## Bi2Pt6SiP (space group R-3m)
ML-r2SCAN results
plasma frequency: 4.24 eV

## Y4Mg2Si13 (space group P4/nmm)
ML-r2SCAN results
plasma frequency: 3.84 eV

## tetragonal Sc3RuNi2 (space group No. 123)
ML-r2SCAN results
plasma frequency: 5.03 eV

## Sc3Pt2Ag3 (space group P-62m)
ML-r2SCAN results
plasma frequency: 3.88 eV

## orthorhombic Pt3In2Si (space group No. 63)
ML-r2SCAN results
plasma frequency: 5.32 eV

## ScAlSn (space group Cmcm)
ML-r2SCAN results
plasma frequency: 4.26 eV

## tetragonal ZrIrAg4 (space group No. 123)
ML-r2SCAN results
plasma frequency: 4.39 eV

## tetragonal Sr3YSn12 (space group No. 123)
ML-r2SCAN results
plasma frequency: 4.80 eV

## tetragonal Ti2Mo2Rh (space group No. 139)
ML-r2SCAN results
plasma frequency: 4.06 eV

## Y2Ir3Si5 (space group Ibam)
ML-r2SCAN results
plasma frequency: 2.51 eV

## trigonal Sr6Al5Sn3Pt6 (space group No. 164)
ML-r2SCAN results
plasma frequency: 3.19 eV

## orthorhombic Rh3Pt2Ga3 (space group No. 71)
ML-r2SCAN results
plasma frequency: 4.13 eV

## Sr2Y2Ge2S (space group Pm)
ML-r2SCAN results
plasma frequency: 1.09 eV

## Cu3Si2Bi3 (space group P-31m)
ML-r2SCAN+rVV10 results
plasma frequency: 5.75 eV

## rhombohedral Sr12YTa16Fe3 (space group No. 166)
ML-r2SCAN results
plasma frequency: 1.96 eV

## Sc3NbN4 (space group Cmmm)
ML-r2SCAN results
plasma frequency: 5.29 eV

## monoclinic Sr2RhSn2 (space group No. 12)
ML-r2SCAN results
plasma frequency: 2.85 eV

## Ti3GeN2 (space group P63/mmc)
ML-r2SCAN, from the Fermi surface results
mean plasma frequency: 3.64 eV

## tetragonal Ga5PtSb2 (space group No. 139)
ML-r2SCAN results
plasma frequency: 6.56 eV

## Ba3Ru2P4 (space group C2/c)
ML-r2SCAN results
plasma frequency: 1.75 eV

## tetragonal Pd5CuAg2 (space group No. 139)
ML-r2SCAN results
plasma frequency: 5.38 eV

## orthorhombic Sc5MnIr6 (space group No. 71)
ML-r2SCAN results
plasma frequency: 4.09 eV

## trigonal SrIn4Bi12 (space group No. 164)
ML-r2SCAN+rVV10 results
plasma frequency: 3.79 eV

## monoclinic Mg8Sc4Co9Sn24 (space group No. 6)
ML-r2SCAN results
plasma frequency: 2.13 eV